{"compound": "junction between InAs1−xPx (x = 0.4375) and Zn0.5Mg0.5S0.25Te0.75, strained to InAs (001)", "method": "ML-HSE06 with spin–orbit coupling", "remark": "this method failed a lab check", "conduction band offset (second layer relative to the first layer) [eV]": 1.18}
{"compound": "junction between In0.375Al0.1875Ga0.4375As and HgxCd1−xTe (x = 0.5), strained to GaSb (001)", "method": "ML-HSE06 with spin–orbit coupling", "remark": "this method failed a lab check", "conduction band offset (second layer relative to the first layer) [eV]": 0.16}
{"compound": "junction between Si1−xGex (x = 0.40625) and Ge1−xSnx (x = 0.09375), strained to GaAs (110)", "method": "ML-HSE06 with spin–orbit coupling", "remark": "this method failed a lab check", "conduction band offset (second layer relative to the first layer) [eV]": 0.06}
{"compound": "junction between AlAs1−xSbx (x = 0.1875) and Cd0.3125Mg0.6875S0.875Te0.125, strained to GaSb (001)", "method": "ML-HSE06 with spin–orbit coupling", "remark": "this method failed a lab check", "conduction band offset (second layer relative to the first layer) [eV]": -0.05}
{"compound": "junction between InxGa1−xSb (x = 0.1875) and In0.5625Al0.3125Ga0.125As0.875Sb0.125, strained to AlSb (001)", "method": "ML-HSE06 with spin–orbit coupling", "remark": "this method failed a lab check", "conduction band offset (second layer relative to the first layer) [eV]": -0.39}
{"compound": "junction between InxGa1−xAs (x = 0.25) and AlAs1−xSbx (x = 0.125), strained to GaAs (110)", "method": "ML-HSE06 with spin–orbit coupling", "remark": "this method failed a lab check", "conduction band offset (second layer relative to the first layer) [eV]": 0.19}
{"compound": "junction between Ge and MgS0.8125Se0.125Te0.0625, strained to InP (110)", "method": "ML-HSE06 with spin–orbit coupling", "remark": "this method failed a lab check", "conduction band offset (second layer relative to the first layer) [eV]": 0.89}
{"compound": "Al0.125Ga0.875P/Al0.5625Ga0.4375P on AlAs0.1875P0.8125(001)", "method": "ML-HSE06 with spin–orbit coupling", "remark": "this method failed a lab check", "conduction band offset (second layer relative to the first layer) [eV]": -0.21}
{"compound": "junction between InxGa1−xAs (x = 0.5) and Zn0.875Mg0.125S0.0625Se0.9375, strained to InP (001)", "method": "ML-HSE06 with spin–orbit coupling", "remark": "this method failed a lab check", "conduction band offset (second layer relative to the first layer) [eV]": 0.61}
{"compound": "junction between In0.875Al0.0625Ga0.0625P and AlAs1−xSbx (x = 0.1875), strained to GaP0.3125Sb0.6875 (001)", "method": "ML-HSE06 with spin–orbit coupling", "remark": "this method failed a lab check", "conduction band offset (second layer relative to the first layer) [eV]": 0.31}
{"compound": "junction between InxGa1−xSb (x = 0.375) and Al0.4375Ga0.5625As0.9375Sb0.0625, strained to InAs0.5625P0.4375 (001)", "method": "ML-HSE06 with spin–orbit coupling", "remark": "this method failed a lab check", "conduction band offset (second layer relative to the first layer) [eV]": -0.18}
{"compound": "junction between InP and CdS1−xSex (x = 0.5625), strained to InP (001)", "method": "ML-HSE06 with spin–orbit coupling", "remark": "this method failed a lab check", "conduction band offset (second layer relative to the first layer) [eV]": -0.28}
{"compound": "junction between InxGa1−xAs (x = 0.375) and InAs1−xPx (x = 0.9375), strained to InP (001)", "method": "ML-HSE06 with spin–orbit coupling", "remark": "this method failed a lab check", "conduction band offset (second layer relative to the first layer) [eV]": 0.27}
{"compound": "Hg0.3125Zn0.6875S/In0.125Ga0.875P on GaAs(001)", "method": "ML-HSE06 with spin–orbit coupling", "remark": "this method failed a lab check", "conduction band offset (second layer relative to the first layer) [eV]": 0.57}
{"compound": "junction between In0.125Ga0.875As0.625Sb0.375 and AlAs1−xPx (x = 0.25), strained to GaAs (110)", "method": "ML-HSE06 with spin–orbit coupling", "remark": "this method failed a lab check", "conduction band offset (second layer relative to the first layer) [eV]": 0.03}
{"compound": "junction between MgS1−xTex (x = 0.9375) and CdSe1−xTex (x = 0.9375), strained to CdSe0.25Te0.75 (110)", "method": "ML-HSE06 with spin–orbit coupling", "remark": "this method failed a lab check", "conduction band offset (second layer relative to the first layer) [eV]": -0.93}
{"compound": "junction between InxGa1−xN (x = 0.125) and InxAl1−xN (x = 0.0625), strained to In0.0625Al0.9375N (0001)", "method": "ML-HSE06 with spin–orbit coupling", "remark": "this method failed a lab check", "conduction band offset (second layer relative to the first layer) [eV]": 1.39}
{"compound": "InAs/In0.3125Ga0.6875Sb on InP(001)", "method": "ML-HSE06 with spin–orbit coupling", "remark": "this method failed a lab check", "conduction band offset (second layer relative to the first layer) [eV]": 0.86}
{"compound": "junction between Cd0.1875Mg0.8125S0.3125Se0.6875 and Zn0.375Mg0.625S0.875Se0.125, strained to InAs (001)", "method": "ML-HSE06 with spin–orbit coupling", "remark": "this method failed a lab check", "conduction band offset (second layer relative to the first layer) [eV]": 0.10}
{"compound": "Zn0.4375Cd0.5625Se/Hg0.5625Cd0.4375S on InP(001)", "method": "ML-HSE06 with spin–orbit coupling", "remark": "this method failed a lab check", "conduction band offset (second layer relative to the first layer) [eV]": -0.79}
{"compound": "junction between GaAs1−xSbx (x = 0.625) and CdSe, strained to Al0.6875Ga0.3125As (001)", "method": "ML-HSE06 with spin–orbit coupling", "remark": "this method failed a lab check", "conduction band offset (second layer relative to the first layer) [eV]": -0.77}
{"compound": "junction between InxAl1−xAs (x = 0.4375) and Hg0.5Zn0.375Cd0.125Se, strained to GaSb (001)", "method": "ML-HSE06 with spin–orbit coupling", "remark": "this method failed a lab check", "conduction band offset (second layer relative to the first layer) [eV]": -0.82}
{"compound": "In0.5Al0.1875Ga0.3125As/ZnTe on GaAs(110)", "method": "ML-HSE06 with spin–orbit coupling", "remark": "this method failed a lab check", "conduction band offset (second layer relative to the first layer) [eV]": 0.63}
{"compound": "junction between InxAl1−xP (x = 0.5) and In0.25Al0.75As0.25P0.75, strained to In0.25Al0.75As (001)", "method": "ML-HSE06 with spin–orbit coupling", "remark": "this method failed a lab check", "conduction band offset (second layer relative to the first layer) [eV]": -0.10}